Neural-network predictions for real and hypothetical materials.

Formula  Space group  Method  ω<sub>p</sub> [eV]
triclinic LaScZnAl  No. 1  ML-r2SCAN  2.28